Machine-learning estimates, not calculations

polar orthorhombic HfO2, nearest-neighbour configuration of an extra Mn atom between lattice sites and an interstitial H atom / ML-estimated HSE06 / energy lowering upon pairing, H_i(-1) + Mn_i(0) → H_i–Mn_i(-1): 0.41 eV
4H-SiC, Sc_Si-Mn_i complex / estimated HSE06 / binding energy (positive if they attract) (Fermi level at mid-gap): 1.19 eV
θ-Al2O3, 1NN complex of the C_Al substitutional defect with a single O vacancy / ML-HSE06 (remark: shallow levels aren't counted) / charge transition level (-1/-2) below the conduction band minimum: 0.56 eV